Predictions of a model fitted to DFT for possibly hypothetical materials.

* amorphous Se46Y37Al17 oxide: an ML model of a learned potential volumetric mass density 4.1 g/cm^3
* CsRb2TlBr4 in R-3m, (10-11) surface: ML-r2SCAN+rVV10 surface energy 0.2 J/m2
* triclinic In₂Ta₄V in P-1: ML-r²SCAN predicted electronic band gap 0.0 eV
* LaMn2Si2 in I4/mmm, (110) surface: ML-PBEsol WF 3.5 eV
* rhodium ditelluride–single-layer α-In₂Se₃ (octahedral indium down) interface: ML-r2SCAN+rVV10 with HSE06 band edges (remark: this method failed a lab check) electron Schottky barrier -0.1 eV
* Te6P15Se5S2 in C2/m, (001) surface: ML-r²SCAN surface energy 0.1 J/m2
* orthorhombic CrAlB₄ in Immm, (001) surface plane: ML-r²SCAN WF 4.5 eV
* bilayer AgTeSe: ML-r2SCAN+rVV10 (remark: this method failed a lab check) work of adhesion 0.46 J/m2
* amorphous Zr72Hf16La12 oxide: ML-r2SCAN+rVV10 (remark: a learned potential made the glass) energy of formation from the elements -3.7 eV/atom
* hexagonal Hf₄AlC₂P in P-6m2: ML-r²SCAN rigidity modulus 118 GPa
* Cs9Ag3BiNb3S16 in R3m: ML-HSE06 predicted electronic band gap 1.6 eV
* monoclinic Ba₂SiTe₄ in P2₁/m, (001) surface plane: ML-RPBE energy of hydrogen adsorption with the revised Perdew–Burke–Ernzerhof (RPBE) functional 1.3 eV
* bcc niobium metal, single ruthenium impurity atom: ML-r²SCAN dissolution energy from the elemental solute -1.1 eV
* Ba2SrWO6 in C2/m, Ho on Ba's site, in the growth that favours it most: ML-r2SCAN with HSE06 band edges (remark: further charges may be stable) defect formation energy E^f for a mid-gap Fermi level 0.0 eV
* aluminum(111) [Fm-3m]/zirconia(100) [P4₂/nmc] interface, coincidence cell 3: ML-r2SCAN+rVV10 (remark: this method failed a lab check) interfacial work of separation 1.2 J/m2
* MgBeTe2 in Pmn21: ML-r2SCAN+rVV10 rigidity modulus 22 GPa